Estimated by a model fitted to DFT

- 3C-SiC, N_i, q = -1: ML-r2SCAN migration energy 2.2 eV